Estimated by a model fitted to DFT

Compound  Method  Remark  Work of separation [J/m²]
Nb(110)/YOF(0001) interface  surrogate r²SCAN+rVV10  this method failed a lab check: work of separation  0.62